Within ML-HSE06+SOC, CdS0.75Te0.25/Hg0.1875Zn0.8125Te on GaSb(110) (remark: this method failed a lab check) is found to have a band offset CBM(Hg0.1875Zn0.8125Te) − CBM(CdS0.75Te0.25) of 0.91 eV. Within ML-r2SCAN, the (110) surface of LiFeSeS (Pna21) (from the bulk band edges) is found to have an IP of 6.07 eV.